Predictions of a model fitted to DFT for known or invented materials.

| compound | space group | system | method | remark | result |
|---|---|---|---|---|---|
| Ti5CoPd4 | P4/mmm | (110) surface | ML-DFT (r2SCAN) | - | work function 4.08 eV |
| amorphous Si67Ca33 oxide | - | - | ML-r2SCAN with HSE06's shift | a learned potential made the glass; this method failed a lab check | predicted Tauc bandgap Eg 6.56 eV |
| Cs4PdSi2S8 | P-1 | - | ML-r2SCAN+rVV10 | - | effective mass of holes 6.2 m₀ |
| P21/m HfSe3(101) on P63mc ZnO(10-10), fit 2 | - | - | ML-r2SCAN+rVV10 with HSE06 band edges | - | VBM of HfSe₃ relative to ZnO 1.98 eV |
| CuPd(110) on Li2O(110) (antifluorite structure) | - | - | ML-r2SCAN+rVV10 with HSE06 band edges | - | Schottky barrier height for electrons 3.97 eV |
| PaRu₃C | Pm3̄m | - | ML-DFT (r2SCAN) | - | ρ(300 K) 14.1 μΩ-cm |
| Mg₂RhIr₂ | I4/mmm | - | ML-DFT (PBEsol) | - | shear modulus 83 GPa |
| HfSnS₃ | Pmmn | - | ML-r2SCAN+rVV10 | without LO-TO splitting | ω_max(Γ) 345 cm⁻¹ |
| BaThTe₄ | C2/m | - | ML-rev-vdW-DF2 | - | predicted bandgap 0.00 eV |
| K2VO2N | Cmcm | - | ML-hybrid DFT (HSE06) | - | predicted bandgap 3.01 eV |
| PbTiRuO₆ | P312 | - | ML-r2SCAN+rVV10 | - | conduction-band effective mass 2.23 m₀ |
| Al0.125Ga0.875As/In0.6875Al0.3125P on In0.25Ga0.75As(110) | - | - | ML-HSE06 with spin–orbit coupling | this method failed a lab check | CBM of In₀.₆₈₇₅Al₀.₃₁₂₅P relative to Al₀.₁₂₅Ga₀.₈₇₅As 0.40 eV |